# Learned estimates of DFT results for possibly hypothetical materials

## HoBeSi (No. 109), (310)-oriented surface
ML-r2SCAN results
surface energy: 1.72 J/m2

## Sr2PbAl2O3 (R32)
ML-r2SCAN results
hole mass: 0.61 m_e

## Ta3B4 on Si(111), with segregated Se
ML-r2SCAN results
interface energy: 1.51 J/m²

## monolayer GaSe on Ta(111)
ML-r2SCAN+rVV10 with HSE06 band edges results
remark: this method failed a lab check
electron barrier: 1.78 eV

## Sc7Y7CaSr (R3m, No. 160)
ML-r2SCAN results
shear modulus: 23.3 GPa

## Mg$_{14}$CoMnS$_{16}$ (No. 123), neutral $\mathrm{V_{Mn}}$ defect, manganese-rich environment
ML-r2SCAN+U results
formation energy: 2.43 eV

## YInTeO$_6$ (No. 163)
ML-r2SCAN results
remark: without LO-TO splitting
highest zone-center phonon frequency: 722 cm-1

## YB$_2$/AlSb (001) interface
ML-r2SCAN with HSE06 band edges results
remark: this method failed a lab check
electron barrier: 0.83 eV

## a-AlO$_{1.29}$N$_{0.14}$/GaN insulator-semiconductor interface
ML-r2SCAN with hybrid band edges results
remark: a learned potential made the glass; this method failed a lab check
electron barrier: 2.37 eV

## Al0.375Ga0.625As/Ge on GaAs(001)
ML-HSE06 with spin–orbit coupling results
remark: this method failed a lab check
electron barrier from the first layer into the second: -0.25 eV

## F-43m InP (100)/I-4 Cu$_2$ZnSnS$_4$ (100) stack
ML-r2SCAN+rVV10 results
remark: this method failed a lab check
work of separation: 2.37 J/m²

## Rb$_4$HgS$_3$ (No. 9), (13-3)-oriented surface
ML-r2SCAN results
ionization energy: 3.17 eV